Within ML-HSE, Rb3AlS3 [C2/m] is found to have a predicted band gap of 3.9 eV. Within ML-HSE, MoCdPo2 [R3m] is found to have a predicted band gap of 0.2 eV. Ba7Hf(BO3)6 [C2/c] was studied in ML-evGW0, where its predicted band gap equals 7.3 eV. Within ML-HSE, antimony phosphide [R3m] is found to have a predicted band gap of 0.0 eV. BaSrAgSb [F-43m] was studied in ML-HSE, where its predicted band gap equals 0.4 eV. Within ML-HSE, Ca2LaS3 [P-3m1] is found to have a predicted band gap of 0.0 eV. LaYCu2O2S2 [P4mm] was studied in ML-HSE, where its predicted band gap equals 2.7 eV. Within ML-HSE, Y2PtAu4 [I4/mmm] is found to have a predicted band gap of 0.0 eV.